ML-r2SCAN meta-GGA gives hafnium silicate with a largely disordered Al3Tl metal gate (remark: a learned potential made the glass; this method failed a lab check) an eWF of 3.90 eV.
ML-r2SCAN meta-GGA gives crystalline Hf3NbN4 on amorphous HfO2 with 7 O/nm² between them (remark: a learned potential made the glass; this method failed a lab check) an eWF of 4.51 eV.